At the ML-r²SCAN+rVV10 with HSE06 band edges level, H_i in cubic ordered Mg0.75Hg0.25Te [P-43m] (optimal growth conditions for forming the defect) (remark: further charges may be stable) shows a formation energy with the Fermi level at midgap of 1.7 eV.